Calculated results with some random noise added

## HfZrO4 (Pc), N on O's site, an ordered alloy
approximate DFT-HSE06 results
(+1/−1) defect level above the top of the valence band: 1.76 eV